Estimates, from a fitted model

# ML-estimated volume per atom [Å³]; ML-estimated bulk modulus [GPa]
Cs3Zn2Br7 is 37 12.2
Cs5Ag2As3Se9 is 34 15.3
FeSiAg2 is 14.8 124
Mg5Zr3N is 19.8 81
SrNbSe3 is 24 56
LaAl3Cu0.25Ni1.75 is 17.2 103
Nd0.6Sr0.4CoO3 is 11.0 157
H5AuS2C4N4 is 13.2 10.3